Machine-learned estimates follow: all values approximate what the named method would give, and none is a calculation or measurement. Some random noise has been added.

The predicted relaxed interfacial work of separation for Ru(0001) in contact with SiO2(101) (α-cristobalite structure) across an interface containing 3.7 atoms of N per square nanometre (remark: not checked against measurements), using ML-predicted r2SCAN, is 0.0 J/m2.
In ML-predicted r2SCAN, the relaxed work of separation (cost per unit area of detaching the film, with the impurity on the more favourable face) associated with the Cu(111)/Al2O3(11-20) (corundum structure) interface after the addition of a sheet density of 7.5e14 S atoms per cm² (remark: not checked against measurements) is about 0.11 J/m2.
ML-predicted r2SCAN | In(101) in contact with δ-MoN-type MoN(0001) across an interface containing B at 9.7 atoms per nm² (remark: not checked against measurements) | separation energy per unit area (after relaxation, impurity kept on the side that minimizes the energy) | 0.45 J/m2
Q: What is the ML-predicted r2SCAN+rVV10 separation energy per unit area (after relaxation, impurity kept on the side that minimizes the energy) for Cu(111)/β-gallia-type Ga2O3(010) with Al at a coverage of 1/4 ML between film and substrate (remark: this method failed a lab check: a work of adhesion's change between two substrates)? A: 2.2 J/m².
In the ML-predicted r2SCAN description of Bi(0001)/NiSi(111) (MnP structure) with 0.43 ML of N between film and substrate (remark: not checked against measurements), the work of separation (relaxed separated slabs minus the joined interface, per unit area, with the impurity on its preferred side) is about 0.43 J/m2.
Next is the Pd(001)/ZnO(10-10) (wurtzite structure) interface after the addition of O at 0.45 monolayer coverage (remark: this method failed a lab check: a work of adhesion's change between two substrates), where ML-predicted r2SCAN+rVV10 puts the relaxed work of separation (impurity left on the energetically preferred surface) at 1.2 J/m2.
Based on ML-predicted r2SCAN+rVV10, the relaxed adhesion energy (work per area to split the interface, minimized over which surface keeps the impurity) for the Tl(0001)/W2C(111) (ζ-Fe2N structure) interface with 11.5 Si atoms per square nanometre (remark: this method has passed no lab check, and failed one on pairs that react) is estimated at 1.2 J/m2.
Method: ML-predicted r2SCAN+rVV10; property: work of separation; structure: an overlayer of Ag(111) on Sr-ended orthorhombic perovskite-type SrHfO3(010) with 1.2e15 atoms/cm² of F at the buried interface (remark: this method failed a lab check: a work of adhesion's change between two substrates); value: 1.6 J/m².
The ML-predicted r2SCAN result for the relaxed work of separation (cost per unit area of detaching the film, with the impurity on the more favourable face) of the Y(0001)-on-HfC(001) (rock salt structure) interface carrying B at 0.89 monolayer coverage (remark: not checked against measurements) is 2.65 J/m².
The short answer is that the ML-predicted r2SCAN+rVV10 relaxed separation work for an interface holding a sheet density of 3.2e14 Mg atoms per cm² between Rh(001) and SiC(10-10) (4H structure) (remark: this method failed its lab check) is about 3.54 J/m2.
According to ML-predicted r2SCAN+rVV10, the work of adhesion (energy per area to part the interface into relaxed surfaces, leaving the impurity where the energy is lower) for the interface between Pd(111) and monoclinic tungsten trioxide-type WO3(010) containing 0.24 ML of F (remark: this method failed a lab check: a work of adhesion's change between two substrates) equals 1.2 J/m².
According to ML-predicted r2SCAN+rVV10, the relaxed separation energy per unit area for a film of Pd(111) on ζ-Fe2N-type Mo2C(101) with 0.14 ML of F at the interface (remark: this method has passed no lab check, and failed one on pairs that react) equals 2.5 J/m2.
Result for an overlayer of NiAl(110) on Al-ended Ti2AlC(0001) (211 MAX structure) with 11.3 atoms/nm² of H at the buried interface (remark: not checked against measurements), ML-predicted r2SCAN level, relaxed separation energy per unit area: 1.3 J/m².
System: a film of Pt(001) on HfO2(101) (tetragonal zirconia structure) with 5.6 atoms of B per square nanometre at the interface (remark: this method failed a lab check: a work of adhesion's change between two substrates); functional: ML-predicted r2SCAN+rVV10; film-substrate work of separation (including relaxation, with the impurity remaining on the surface where it is more stable): about 2.03 J/m².
Q: What is the ML-predicted r2SCAN+rVV10 relaxed work of separation (cost per unit area of detaching the film, with the impurity on the more favourable face) for NiAl(110) on Y-ended YB2(11-21) (aluminium diboride structure) with a sheet density of 9.1e14 N atoms per cm² trapped beneath the film (remark: this method has passed no lab check, and failed one on pairs that react)? A: 1.2 J/m².
For the interface between Al3Sc(111) and CaF2(111) (fluorite structure) containing 7.9 atoms of N per square nanometre (remark: this method failed a lab check: a work of adhesion's change between two substrates), we find the ML-predicted r2SCAN+rVV10 relaxed separation work to be 0.93 J/m2.
